Machine-learning estimates, not calculations

According to ML-predicted r2SCAN, P migration by the vacancy mechanism in HfO2 (P21/c) (monoclinic, on O's site, paired with a vacancy of O, charge +1) has a migration enthalpy of 2.55 eV.
According to ML-estimated HSE06, interstitial Fe next to interstitial Fe in cuprite Cu2O (remark: shallow levels aren't counted) has a +2/+1 thermodynamic level (from VBM) of 1.11 eV.
At the estimated HSE06 level, Nb on Mo's site next to a vacancy of S in molybdenite (MoS2) (P63/mmc) shows a Fermi-level-dependent binding energy at the valence band's top of 0.06 eV.
According to ML-estimated HSE06, Li on Zr's site next to interstitial Na in Hf0.5Zr0.5O2 in hafnia's polar orthorhombic form, with Hf and Zr in alternate (001) planes (remark: shallow levels aren't counted) has a transition level above valence band (+1/0) of 0.85 eV.
According to ML-estimated HSE06, a nearest-neighbor pair of strontium at a magnesium site and nitrogen substituting for oxygen in MgO (Fm-3m) (remark: shallow levels aren't counted) has a transition level above valence band (+4/+3) of 0.01 eV.
At the ML-estimated r2SCAN level, migration of interstitial S in ZrO2 (P42/nmc) (tetragonal, charge +2) shows a migration energy of 1.36 eV.
At the surrogate HSE06 level, Br on O's site next to a vacancy of Si in zircon (ZrSiO4) (remark: shallow levels aren't counted) shows a depth of the 0/-1 level below the CBM of 3.61 eV.
At the surrogate HSE06 level, the first-neighbour pair formed by one Ge atom in place of a host C atom and the Cr interstitial in diamond (C) (remark: shallow levels aren't counted) shows a transition level above valence band (+1/0) of 3.57 eV.
According to ML-HSE06, I at a site normally held by O and P at a site normally held by Si on neighbouring sites in HfSiO4 (I41/amd) has a binding energy (positive if they attract) (I_O(+1) + P_Si(-1) → I_O–P_Si(0)) of 1.96 eV.
According to ML-r2SCAN, Y_C + V_C complex with charge -1 in SiC (F-43m) (3C) has a migration enthalpy of 5 eV.
At the estimated HSE06 level, Mo at a Ti site beside Lu in place of one Ti atom in rutile TiO2 (P42/mnm) (remark: shallow levels aren't counted) shows a ε(0/-1) measured down from the conduction band edge of 0.45 eV.
At the ML-predicted HSE06 level, one P atom in place of a host Ga atom with Nb on the Ga sublattice as its nearest neighbour in wurtzite GaN shows a binding energy for E_F pinned at mid-gap of -1.14 eV.
According to ML-HSE06, the Re_In-V_O pair in bixbyite In2O3 (remark: shallow levels aren't counted) has a +3/+2 thermodynamic level (from VBM) of 1.9 eV.
According to ML-predicted HSE06, niobium in place of one gallium atom next to a selenium atom occupying a phosphorus site in zinc-blende GaP (F-43m) (remark: shallow levels aren't counted) has a E(+2/+1) − E_VBM of 0.5 eV.
According to ML-predicted HSE06, interstitial copper paired with a copper atom at an interstitial site in sapphire (Al2O3) (remark: shallow levels aren't counted) has a +5/+4 level below the conduction band minimum of 7.89 eV.
At the ML-estimated HSE06 level, a nearest-neighbor pair of scandium substituting for zinc and scandium replacing a zinc atom in ZnTe (F-43m) shows a pair binding energy (Sc_Zn(-1) + Sc_Zn(+1) → Sc_Zn–Sc_Zn(0)) of 0.57 eV.